Estimated by a model fitted to DFT

Q: What does surrogate r²SCAN+rVV10 give for the gallium arsenide (111)B [F4̄3m]/lanthanum oxide (011̄1) [P3̄m1] interface?
A: The work of interfacial separation is 0.98 J m⁻².

Q: What does surrogate r²SCAN+rVV10 give for the beryllium selenide (110) [F4̄3m]/strontium molybdate (001) [I4₁/a] interface?
A: The work of interfacial separation is 0.59 J m⁻².

Q: What does surrogate r²SCAN+rVV10 give for the holmium(0001) [P6₃/mmc]/vanadium aluminum carbide (0001) [P6₃/mmc] interface?
A: The work of interfacial separation is 3.57 J m⁻².

Task: estimate the surrogate r²SCAN+rVV10 result for Cu3Au(111) on CeO2(110) (fluorite structure) (remark: this method failed a lab check: a work of adhesion's change between two substrates).
Answer: work of separation (WoS) 1.18 J m⁻²

Task: estimate the surrogate r²SCAN+rVV10 result for the PdCu₃(111) [Pm3̄m]/YNiBi(110) [F4̄3m] interface (remark: this method failed a lab check: work of separation).
Answer: work of interfacial separation 2.4 J m⁻²

Task: estimate the surrogate r²SCAN+rVV10 result for the TiAlN₂(001) [P4/mmm] [rock salt (100)]/KYS₂(101̄4) [R3̄m] interface (remark: this method failed a lab check: work of separation).
Answer: work of interfacial separation 0.87 J m⁻²

Task: estimate the surrogate r²SCAN+rVV10 result for R-3m PtCoO2(0001) on P42/mnm MnF2(101) (remark: this method failed a lab check: work of separation).
Answer: work of interfacial separation 2.13 J m⁻²

Task: estimate the surrogate r²SCAN+rVV10 result for the TaNi₃(010) [Pmmn]/lanthanum dihydride (110) [Fm3̄m] interface.
Answer: work of interfacial separation 2.6 J m⁻²

Task: estimate the surrogate r²SCAN+rVV10 result for the tin(100) [I4₁/amd]/Pt₂B(0001) [P6₃/mmc] interface.
Answer: work of interfacial separation 2.71 J m⁻²

Task: estimate the surrogate r²SCAN+rVV10 result for the germanium(111) [Fd3̄m]/zirconia(110) [Fm3̄m] interface.
Answer: work of interfacial separation 1.18 J m⁻²

Q: What does surrogate r²SCAN+rVV10 give for Ccce AuSn4(010) on Pm-3m VIr3(111)?
A: The work of interfacial separation is 2.72 J m⁻².

Task: estimate the surrogate r²SCAN+rVV10 result for Ibam SiSe2(110) on R-3m CdCN2(01-12).
Answer: work of interfacial separation 0.26 J m⁻²

Task: estimate the surrogate r²SCAN+rVV10 result for the ScPd₃(100) [Pm3̄m]/thallium(0001) [P6₃/mmc] interface.
Answer: work of interfacial separation 2.25 J m⁻²

Task: estimate the surrogate r²SCAN+rVV10 result for the niobium phosphide (001) [I4₁md]/Nb₂Se₃(101̄) [P2₁/m] interface.
Answer: work of interfacial separation 2.5 J m⁻²

Q: What does surrogate r²SCAN+rVV10 give for the niobium arsenide (001) [I4₁md]/cobalt(111) [Fm3̄m] interface?
A: The work of interfacial separation is 4.26 J m⁻².

Task: estimate the surrogate r²SCAN+rVV10 result for the Al₃Sc(111)/tantalum monoboride (111) (CrB structure) interface (remark: this method has passed no lab check, and failed one on pairs that react).
Answer: work of separation (WoS) 3.29 J m⁻²